Estimates for ideal, clean interfaces

[surrogate r2SCAN+rVV10] CsCl-type TiRe(111)/MgCu2-type YPt₂(110) junction: ideal work of separation (W_sep) = 4.35 J m⁻²
[surrogate r2SCAN+rVV10] Fm-3m CaO(100) on Pnma CaTiO3(010): ideal work of separation (W_sep) = 1.09 J m⁻²
[surrogate r2SCAN+rVV10] rhombohedral perovskite LaCuO₃(101̄4)/body-centered cubic Ta(110) junction: ideal work of separation (W_sep) = 5.89 J m⁻²
[surrogate r2SCAN+rVV10] Pb(001) deposited on TaN-terminated Ta₂N(101̄1) (remark: this method has passed no lab check, and failed one on pairs that react): separation work = 1.53 J m⁻²
[surrogate r2SCAN+rVV10] cubic MnS(100)/tetragonal SrMoO₄(112) junction: ideal work of separation (W_sep) = 0.79 J m⁻²
[surrogate r2SCAN+rVV10] bct In(001)/monoclinic CuNbO₃(110) junction (remark: this method failed a lab check: work of separation): ideal work of separation (W_sep) = 0.59 J m⁻²
[surrogate r2SCAN+rVV10] Fm-3m HfB12(111) on P6/mmm ScB2(0001): ideal work of separation (W_sep) = 7.3 J m⁻²
[surrogate r2SCAN+rVV10] hexagonal InGaO₃(0001)/hexagonal Si₃N₄(112̄0) junction: ideal work of separation (W_sep) = 1.97 J m⁻²
[surrogate r2SCAN+rVV10] hexagonal Ti(0001)/cubic Cu₃Au(100) junction: ideal work of separation (W_sep) = 4.34 J m⁻²
[surrogate r2SCAN+rVV10] Ni(111) deposited on MoO₃(100) (remark: this method failed a lab check: a work of adhesion's change between two substrates): separation work = 1.21 J m⁻²
[surrogate r2SCAN+rVV10] Pt(111) deposited on Sc-terminated ScB₂(0001) (remark: this method has passed no lab check, and failed one on pairs that react): separation work = 5.51 J m⁻²
[surrogate r2SCAN+rVV10] trigonal Ni₂In₃(0001)/cubic GaP(100) junction (remark: this method failed a lab check: work of separation): ideal work of separation (W_sep) = 1.6 J m⁻²
[surrogate r2SCAN+rVV10] cubic SrTl(100)/monoclinic Cu₂SiS₃(010) junction (remark: this method failed a lab check: work of separation): ideal work of separation (W_sep) = 1.77 J m⁻²
[surrogate r2SCAN+rVV10] Fm-3m LiF(100) on Pmc21 InGaN2(100) [wurtzite (11-20)]: ideal work of separation (W_sep) = 0.47 J m⁻²
[surrogate r2SCAN+rVV10] CsCl-type PrMg(110)/orthorhombic ScSi(010) junction: ideal work of separation (W_sep) = 1.64 J m⁻²
[surrogate r2SCAN+rVV10] R-3m Ba2NF(0001) on I222 Ag2BaSnSe4(010): ideal work of separation (W_sep) = 0.84 J m⁻²
[surrogate r2SCAN+rVV10] orthorhombic HfTe₅(010)/tetragonal Ga₂Te₅(100) junction (remark: this method failed a lab check: work of separation): ideal work of separation (W_sep) = 0.2 J m⁻²
[surrogate r2SCAN+rVV10] cubic HfW₂(100)/tetragonal MoSi₂(110) junction: ideal work of separation (W_sep) = 4.47 J m⁻²
[surrogate r2SCAN+rVV10] CuAu(101) deposited on KCl(001) (remark: this method failed a lab check: a work of adhesion's change between two substrates): separation work = 0.39 J m⁻²
[surrogate r2SCAN+rVV10] trigonal NiTe₂(0001)/cubic V₃Si(100) junction: ideal work of separation (W_sep) = 2.53 J m⁻²
[surrogate r2SCAN+rVV10] cubic CoSi(100)/trigonal Hf₂N₂S(0001) junction (remark: this method failed a lab check: work of separation): ideal work of separation (W_sep) = 1.97 J m⁻²
[surrogate r2SCAN+rVV10] Fd-3m YPt2(100) on Fd-3m HfW2(100): ideal work of separation (W_sep) = 5.25 J m⁻²
[surrogate r2SCAN+rVV10] orthorhombic BiTi₈O₇(010)/body-centered cubic Mo(111) junction: ideal work of separation (W_sep) = 2.78 J m⁻²
[surrogate r2SCAN+rVV10] Cmcm DyCl3(021) on Cmm2 V2MoO8(010): ideal work of separation (W_sep) = 0.3 J m⁻²
[surrogate r2SCAN+rVV10] cubic Ba₃SnO(100)/hexagonal Zr₅Si₃(101̄0) junction: ideal work of separation (W_sep) = 1.84 J m⁻²
[surrogate r2SCAN+rVV10] trigonal Sc₂C(011̄1)/3C-Ag(111) junction: ideal work of separation (W_sep) = 1.91 J m⁻²
[surrogate r2SCAN+rVV10] cubic Si(110)/rhombohedral La₄Ti₃O₁₂(011̄2) junction: ideal work of separation (W_sep) = 1.3 J m⁻²
[surrogate r2SCAN+rVV10] orthorhombic Ca₂Ge(100)/tetragonal LuPO₄(110) junction: ideal work of separation (W_sep) = 0.74 J m⁻²
[surrogate r2SCAN+rVV10] cubic YIr₂(111)/B2 NdCd(100) junction: ideal work of separation (W_sep) = 3.46 J m⁻²
[surrogate r2SCAN+rVV10] cubic Laves phase MgCu₂(110)/cubic BeS(110) junction (remark: this method failed a lab check: work of separation): ideal work of separation (W_sep) = 1.05 J m⁻²
[surrogate r2SCAN+rVV10] Rh(001) deposited on Pd₂Si(0001) (remark: this method has passed no lab check, and failed one on pairs that react): separation work = 3.73 J m⁻²
[surrogate r2SCAN+rVV10] hexagonal YSi₂(101̄1)/face-centered cubic Au(111) junction: ideal work of separation (W_sep) = 2.11 J m⁻²